| formula | symmetry | method | energy of formation [eV per atom] |
|---|---|---|---|
| Li<sub>6</sub>NpPa<sub>2</sub>Sb<sub>3</sub>N<sub>12</sub> | P1, no. 1 | ML-r2SCAN | -0.81 |